Estimates, from a fitted model

# ML-estimated forbidden gap [eV]; ML-estimated heat conductivity [W/mK]
Cs₀.₂₅Rb₀.₇₅Cl, 8.1 1.13
Al₀.₉In₀.₁As₀.₉Sb₀.₁, 1.9 10.6
Pb₀.₉₆Sr₀.₀₄S, 0.51 1.70
Y₁.₇₅La₀.₂₅O₃, 5.7 5.4
Na2CdGeS4, 2.9 1.52
Li₀.₂₃Na₀.₇₇AsSe₂, 1.7 0.78
BaRbScS₃, 3.0 1.47
Rb1.88Cs0.12ReBr6, 2.0 0.59
CdIn₄Sb₄S, 0.36 2.57
NY₀.₉₉Zr₀.₀₁, 1.8 11.9
Na0.8Li3.2Re6Se11 (Pccn), 0.9 1.50
Mg₀.₁₅Cd₀.₈₅S, 2.8 4.45
Ba₂GaTaO₆, 4.3 4.15
Ca2GeSiN4 (I-4), 4.3 8.7
Na₂Ga₂GeO₆, 4.5 4.05
NdPSe₄, 2.0 1.30
Sr₅Gd₈Mn₄O₂₁, 3.0 1.87
Cd4Sb2I2.85Br0.15, 1.8 0.59
Y₈Sc₂Fe₂Bi₄S₂₃, 1.0 0.91
Cd₀.₇₅Zn₁.₂₅NCl, 2.7 3.04
CsMnS₁₀Ta₂, 1.6 1.16
Ca8ScP6RuS24, 2.4 1.30
K₆LiBiSe₄O₁₃, 3.8 0.84
Er3AlFeS7, 1.5 1.29
Ga₂S₅, 2.6 2.31
V₂W₂O₉, 1.7 4.56
K₂BaO₂, 3.8 2.00
Ca₀.₉Sr₀.₁FeSeO, 1.8 2.68
Ag₅P(S₂I)₂, 2.4 0.222
Bi1.3Sb0.7Te1.7Se1.3, 0.21 0.83
SrFe2S3, 0.21 2.05
NaSbP₄O₁₃, 4.8 2.62